Properties predicted by machine learning for possibly hypothetical materials (not first-principles results).

tetragonal CsGaSe$_2$(100) slab (space group I-42d, tetragonal) by ML-r2SCAN+rVV10 → ionization potential (IP) 5.08 eV
amorphous gallium-selenium (85 at.% Ga and 15 at.% Se) by an ML model of a learned potential → dens. 4.74 g/cc